Task: estimate the ML-r2SCAN+rVV10 result for K₄HgBr₆ in P4/mnc, #128.
Answer: m_h 2.4 mₑ

Task: estimate the ML-r2SCAN+rVV10 with HSE06 band edges result for kesterite Cu₂ZnGeTe₄(001) grown on monoclinic hafnium triselenide (001).
Answer: band offset VBM(Cu₂ZnGeTe₄) − VBM(HfSe₃) 0.5 eV

Q: What does ML-RPBE give for the (103) surface of CaPt2Si2 in I4/mmm?
A: The RPBE adsorption energy of H is -0.2 eV.

Q: What does an ML model of a learned potential give for a-SrSiON (32.9 at.% Sr, 12.8 at.% Si, 45.6 at.% O and 8.7 at.% N)?
A: The ρ_mass is 4.1 g/cm^3.

Task: estimate the ML-r2SCAN+U result for La3CuO5 in P1 (at 300 K).
Answer: lattice contribution to thermal conductivity in the isotopically pure limit 2.9 W/(m K)

Task: estimate the ML-r2SCAN+rVV10 result for single-layer hafnium disulfide supported on magnesium(0001).
Answer: W_ad (unrelaxed) 0.7 J m-2

Task: estimate the ML-r2SCAN result for amorphous In66Zn27Ge7 oxide (remark: a learned potential made the glass).
Answer: static dielectric constant 15

Q: What does ML-r2SCAN+rVV10 give for the (110) surface plane of HgZn₂Te₂S in Cmc2₁, #36 (from the bulk band edges)?
A: The ionisation energy is 5.4 eV.

Task: estimate the ML-r2SCAN result for the (001) surface plane of AsO(SO₄) in P1̄, #2 (from the bulk band edges).
Answer: ionisation energy 8.1 eV

Task: estimate the ML-HSE06+D3 result for ordered HgTe₀.₈Se₀.₂ in P3m1, #156.
Answer: ΔE_f -0.2 eV per atom

Q: What does ML-r2SCAN+rVV10 give for Al2Ge7Se in I-4m2?
A: The ΔE_f is -0.1 eV per atom.

Task: estimate the ML-r2SCAN result for Zr₂Ni₂GaBi in I4̄2d, #122 (temperature: 300 K).
Answer: lattice contribution to thermal conductivity in the isotopically pure limit 9 W/(m K)

Q: What does ML-r2SCAN+rVV10 give for Ca4Si2I in R-3m?
A: The predicted VBM–CBM gap is 0.0 eV.

Q: What does ML-r2SCAN give for C₁₈H₃₂Cl₂N₂O₄ in C2/c, #15 (remark: without LO-TO splitting)?
A: The highest optical phonon frequency at Γ is 3262 cm⁻¹.

Task: estimate the ML-RPBE result for the (110) surface plane of LaCuTeSe in P2₁/c, #14.
Answer: ΔE_OH* (RPBE) 0.1 eV

Q: What does ML-PBEsol give for Ho₈CoPt₈Au₇ in Fmm2, #42 (remark: 4f levels left out)?
A: The predicted VBM–CBM gap is 0.0 eV.

Q: What does ML-r2SCAN and r2SCAN+rVV10 give for LiMnPaS4 in P-1?
A: The low-frequency dielectric constant is 19.

Q: What does ML-r2SCAN give for HCO2 in P21 (remark: without LO-TO splitting)?
A: The highest optical phonon frequency at Γ is 3311 cm⁻¹.

Q: What does ML-HSE06 give for In vacancy in ZnInGaO4 in R3m (remark: further charges may be stable)?
A: The (1+/0) CTL above the VBM is 1.1 eV.

Q: What does ML-r2SCAN+rVV10 give for Sc₃AsO₆ in P2₁/m, #11?
A: The electron effective mass is 1.6 mₑ.

Q: What does ML-r2SCAN give for a neutral N vacancy in LiHf2N3 in P-3m1 (N-rich)?
A: The defect formation energy is 4.1 eV.

Task: estimate the ML-r2SCAN+rVV10 result for non-crystalline Hf₀.₃₉In₀.₃₉Si₀.₂₂O₁.₄₅₁N₀.₂₃₆ (remark: a learned potential made the glass).
Answer: mass density ρ_m 7.1 g/cm^3

Q: What does ML-HSE06 give for CuCd₂GaTe₄ in I4₁/a, #88?
A: The predicted VBM–CBM gap is 1.4 eV.

Q: What does ML-HSE06 give for a neutral missing oxygen atom in Co₂MgGeO₄ in Pc, #7 (O-rich growth conditions)?
A: The defect formation energy is 4.1 eV.

Task: estimate the ML-r2SCAN+rVV10 result for non-crystalline In₀.₄₄La₀.₃₅Si₀.₂₁O₀.₉₄₁N₀.₄₄₃ (remark: a learned potential made the glass).
Answer: Young's modulus 89 GPa

Q: What does ML-r2SCAN+rVV10 give for non-crystalline Sn₃₅Se₂₈S₃₇ (at.%) (remark: a learned potential made the glass)?
A: The Young's modulus is 27 GPa.

Task: estimate the ML-r2SCAN+rVV10 with HSE06 band edges result for single-layer bismuth oxybromide supported on iridium ditelluride (remark: this method failed a lab check).
Answer: barrier height Φ_Bn 0.2 eV

Task: estimate the ML-r2SCAN result for Sc₁₀Cu₃Te₃ in P6₃/mmc, #194.
Answer: ΔE_f -0.6 eV per atom

Task: estimate the ML-r2SCAN result for a neutral Au vacancy in TcAu2Tl5 in C2/m (Au-rich).
Answer: defect formation energy 0.6 eV

Q: What does ML-r2SCAN+D3 give for non-crystalline Ge₅₀Si₁₂As₉Se₂₆S₃ (at.%) (remark: a learned potential made the glass)?
A: The formation energy is -0.1 eV per atom.

Q: What does ML-r2SCAN+rVV10 give for hexagonal titanium(0001) on orthorhombic lanthanum ferrite (110), lattice match 3 (remark: this method failed a lab check)?
A: The work of separation is 3.5 J m-2.

Task: estimate the ML-PBEsol result for the (101̄4) surface plane of Ru₄Rh₃ in P3̄m1, #164.
Answer: surface energy σ 2.8 J m-2